Compound  Functional  Remark  Conduction band discontinuity ΔE_c (positive if higher in the film) [eV]
alumina(01-12) (R-3c)/TlErS2(0001) (R-3m) heterojunction, lattice match 2  ML-r²SCAN+rVV10 with HSE06 band edges  4f levels left out  2.67